ML estimates for known or invented materials.

Within ML-r²SCAN+U, YSrF5 (C2/c, monoclinic) (at 300 K) is found to have a median free path (heat carriers) of 7 nm. Fm-3m NaCl(110) on F-43m Li2AgSb(110), fit 2 was studied in ML-r²SCAN+rVV10 with HSE06 band edges, where its conduction offset (film less substrate) equals 0.4 eV.